# Learned estimates of DFT results for possibly hypothetical materials

[ML-DFT-r2SCAN] monoclinic FrLi3Mg3H10 [C2]: formation energy = -0.3 eV per atom
[ML-DFT-HSE06] monoclinic CeAlBO5 [P21/c]: estimated band gap = 3.2 eV
[ML-DFT-HSE06] Mn2CrTiTe6 [R3]: estimated band gap = 0.0 eV
[ML-DFT-r2SCAN] Y3InP2Te2 [P3m1]: shear modulus = 33 GPa
[ML-r2SCAN+rVV10] triclinic PaHSeI [P-1]: mean electron effective mass = 10 electron masses
[ML-r2SCAN+rVV10] CaMg2MoO6 [C2/c], (22-1) surface: surface energy = 1.0 J/m²
[ML-DFT-r2SCAN] trigonal La3Ga2Se7 [P3]: electronic permittivity by r2SCAN = 7.6
[ML-DFT-r2SCAN] hexagonal SmPt4Al [P6/mmm], (10-12) facet: work function = 4.5 eV